Task: estimate the ML-r2SCAN+rVV10 result for CrSn6Te2Se9 (space group I4/mmm).
Answer: estimated band-gap energy 0.00 eV

Task: estimate the ML-r²SCAN result for Rb2NaAlO3 (space group C2/m).
Answer: average electron effective mass 0.42 m_e

Q: What does ML-HSE06 with spin–orbit coupling give for the GaAs/AlAs0.5P0.5 heterojunction, strained to Ge (110) (remark: this method failed a lab check)?
A: The hole barrier from GaAs into AlAs0.5P0.5 is 0.76 eV.

Task: estimate the ML-r²SCAN result for amorphous SiO2/HfO2 with an oxide layer of 75% Sr and 25% Cs (remark: a learned potential made the glass; this method failed a lab check; the HfO2 is largely crystalline).
Answer: threshold voltage shift -1.440 V

Task: estimate the ML-HSE result for OsO(SeO4) (space group Pnma) (remark: without LO-TO splitting).
Answer: highest Γ-point phonon frequency 993 cm-1

Q: What does ML-r²SCAN give for Hf4InLiC2 (space group R3m)?
A: The estimated band-gap energy is 0.00 eV.

Task: estimate the ML-r²SCAN result for CeMn2Si2 (space group I4/mmm) (remark: without LO-TO splitting).
Answer: highest Γ-point phonon frequency 346 cm-1

Q: What does ML-r2SCAN+D3 give for a-Ge33Se67 (remark: a learned potential made the glass)?
A: The form. energy is -0.17 eV per atom.

Q: What does ML-r2SCAN+rVV10 with HSE06 band edges give for NaF(100) (Fm-3m) covered by CdZnTe2(100) (P-4m2) [zincblende (110)]?
A: The hole barrier from CdZnTe2 into NaF is 4.14 eV.

Q: What does ML-r²SCAN give for amorphous Co34Al21Fe19B26 alloy (remark: a learned potential made the glass)?
A: The mass density is 6.42 g/cm3.

Task: estimate the ML-r2SCAN+U result for Cr(BF4)F2 (space group P21/m) (temperature: 300 K).
Answer: isotopically pure lattice thermal conductivity 3.7 W/m-K

Q: What does ML-r2SCAN+U+rVV10 give for Na2CdInO4 (space group P2/m)?
A: The bulk modulus B is 96 GPa.

Task: estimate the ML-r2SCAN+rVV10 result for a-(TiO2)0.64(ZnO)0.18(TeO2)0.18 (remark: a learned potential made the glass).
Answer: elastic modulus 94 GPa

Q: What does ML-HSE give for In on Te's site in In6TeO12 (space group R-3) (remark: further charges may be stable)?
A: The (0/-) defect level above the top of the valence band is 0.87 eV.

Q: What does ML-r2SCAN with HSE06 band edges give for the β-Ga2O3(-201)–Ta3Au interface (remark: this method failed a lab check)?
A: The Φ_Bn is -0.22 eV.

Task: estimate the ML-HSE result for zinc orthostannate (space group Pnma).
Answer: high-frequency dielectric constant ε_∞ 3.43

Q: What does ML-GW (G0W0 from HSE06) give for GeTaWS7 (space group Pm)?
A: The estimated band-gap energy is 0.54 eV.

Q: What does ML-r²SCAN give for amorphous Mo66B24Zr10 (remark: a learned potential made the glass; the modulus is about 15% above a fully relaxed glass's)?
A: The elastic modulus is 195 GPa.

Task: estimate the ML-r2SCAN+rVV10 result for a-Ag13Ge17Te19Se51 (remark: a learned potential made the glass).
Answer: elastic modulus 22.9 GPa

Task: estimate the ML-r²SCAN result for PrFeCo4 (space group P-6m2).
Answer: ΔH_f 0.01 eV per atom

Task: estimate the ML-r2SCAN with HSE06 band edges result for the N-terminated diamond(001)–Mg2Y interface (remark: this method failed a lab check).
Answer: Φ_Bn 3.52 eV

Task: estimate the ML-r²SCAN result for Chevrel-phase TmMo6S8.
Answer: ω_p 1.51 eV

Q: What does ML-r2SCAN+rVV10 give for C14F24LiP (space group P-1)?
A: The m_h* is 12.0 m_e.

Task: estimate the ML-r2SCAN+rVV10 result for Pb(111) bonded to Sn-terminated 211 MAX-structured Ti2SnC(0001) (remark: this method failed a lab check).
Answer: interfacial work of separation 1.11 J m-2